These calculated values have been blurred a little, so none is exact.

Using approximate HSE06, we find that the transition level ε(0/2−) measured from the VBM for the Si-O pair (Si(Hf)–O(i)) in ferroelectric orthorhombic hafnium oxide is 2.23 eV.
The approximate HSE06 value of the partitioning energy (bulk Si0.5Ge0.5 minus bulk Si) for Cu as an interstitial at the interface of Si0.5Ge0.5 on Si(111) (1.95×10¹⁴ per cm²) (remark: another sort of site lies lower; the alloy is an ordered stand-in) is about 0.24 eV.
Density functional theory with approximate HSE06 puts the transition level ε(6+/5+) measured from the VBM for the N-Si pair (N(O)–Si(Ga)) in monoclinic gallium oxide (remark: the host may rearrange around N_O–Si_Ga(+6); N_O–Si_Ga(+6) may not be converged; N_O–Si_Ga(+5) is lower with its parts further apart; N_O–Si_Ga(+5) has rearranged away from the named sites; the host may rearrange around N_O–Si_Ga(+5); N_O–Si_Ga(+5) may not be converged) at 0.5 eV.
In this work, the transition level ε(3+/+) measured from the VBM for S on O's site next to interstitial H in β-Ga2O3 (C2/m) at the approximate r²SCAN level is about 0.65 eV.
In the approximate r2SCAN with HSE06 band edges description of the HfSi/Ge(100) interface, the n-SBH is about 0.74 eV.
The table lists the approximate r2SCAN+rVV10 work of separation per unit area for Na2Se(111) (Fm-3m)/CdSiAs2(110) (I-42d) as about 0.29 J m-2.
Next is the O-vacancy pair (O(N)–V(N)) in wurtzite gallium nitride, where approximate HSE06 puts the pair binding energy (n-type limit, E_F = E_c, energy released on pairing) at about 1.16 eV.
The value we adopt for the approximate HSE06 pair binding energy (C(N)^{-} + In(Ga)^{0} ⇌ (C(N)–In(Ga))^{-}, energy released on pairing) of the C-In pair (C(N)–In(Ga)) in alpha-gallium nitride is 0.16 eV.
According to approximate r2SCAN with HSE06 band edges, the p-SBH for NiSi2 on AlN(10-10) (remark: this method failed its lab check) equals about 3.44 eV.
For the Y-Y pair (Y(Ca)–Y(Ca)) in cubic calcium fluoride (remark: the host may rearrange around Y_Ca–Y_Ca(0)), the approximate HSE06 pair binding energy (neutral pair from neutral constituents, energy released on pairing) is about 1.22 eV.
With exchange and correlation described by approximate HSE06, the pair binding energy (neutral pair from neutral constituents, energy released on pairing) for Ge on Ga's site next to a vacancy of N in wurtzite GaN (P63mc) is about 0.71 eV.
At the approximate r2SCAN+rVV10 with HSE06 band edges level, the p-SBH for a film of YSi2(001) (I4_1/amd) on Ag2ZnSnS4(001) (I-42m) (remark: this method failed a lab check: a barrier's change between two metals on one substrate) is 1.31 eV.
